# Estimates from a network trained on simulations for possibly hypothetical materials (not simulated directly)

formula	symmetry	case	method	remark	result
amorphous Ge0.8Ti0.2O2 on Ge	-	-	ML-r²SCAN with hybrid band edges	a learned potential made the glass; this method failed a lab check	conduction-band offset ΔE_c (Ge0.8Ti0.2O2 minus Ge) 1.78 eV
lanthanum indium oxide	No. 62	O-site F	ML-r²SCAN with HSE06 band edges	further charges may be stable	(+/0) donor level above the valence band 4.28 eV
HfTa2C3(0 2 1) surface	No. 12	-	ML-r²SCAN	-	γ_surf 2.36 J/m²
Ni3Ge	Pm-3m	neutral Ge vacancy, Ge-rich	ML-r²SCAN	-	formation energy E_f 2.91 eV
Rb3AlGe2O7	No. 1	-	ML-r²SCAN	-	modulus of rigidity 20.1 GPa
Ti3B4Pt8Rh5	No. 1	-	ML-r²SCAN	-	formation energy from the elements -0.63 eV atom⁻¹
sulvanite-type copper tantalum telluride	-	Ta-site Fe	ML-r²SCAN+rVV10 with HSE06 band edges	further charges may be stable	(+/0) donor level above the valence band 0.30 eV
Nb2W3Ta6	No. 12	-	ML-r²SCAN	-	estimated energy gap 0.00 eV
ordered Cd0.25Zn0.75S	No. 215	Zn-site Mn	ML-HSE	further charges may be stable	(+/0) donor level above the valence band 0.01 eV
P41212 TeO2(101) on Pnnm RuP2(101)	-	-	ML-r²SCAN+rVV10 with HSE06 band edges	-	VBM of TeO2 relative to RuP2 -2.06 eV
Mg56Sc3Ti21	No. 12	-	ML-r²SCAN	-	ω_p 1.92 eV
Y14SnSO21(1 1 1) surface	No. 12	from the bulk band edges	ML-HSE	-	E_vac − E_VBM 4.52 eV
La2TiInO6	C2/c	-	ML-r²SCAN+U	without LO-TO splitting	ω_max(Γ) 648 1/cm
Li3AcP2	No. 164	-	ML-r²SCAN	-	B_0 55 GPa
CaY6ThON7	No. 123	-	ML-r²SCAN+rVV10	-	formation energy from the elements -2.14 eV atom⁻¹
magnesium tin nitride	No. 55	-	ML-HSE	-	formation energy from the elements -0.30 eV atom⁻¹